formula & space group & theory & result \\
\hline
layered lithium niobite & - & ML-r²SCAN & mean linear thermal expansion at 300 K 11.5 ppm/K \\
YP & Fm-3m & ML-r2SCAN, quasi-harmonic to first order & mean linear thermal expansion at 300 K by r2SCAN 9.0 10⁻⁶/K \\